These calculated values have been blurred a little, so none is exact

approximate DFT-HSE06 predicts that Al on In's site next to Hf on In's site in bixbyite In2O3 in Ia-3 has an E_b for neutral pair from neutral constituents (energy cost of separating the pair) of -0.5 eV.
approximate DFT-HSE06 predicts that Sr on Hf's site next to a vacancy of O in monoclinic HfO2 in P21/c has an E_b for Sr_{Hf}′′ + V_{O}•• → (Sr_{Hf}–V_{O})× (energy cost of separating the pair) of 1.61 eV.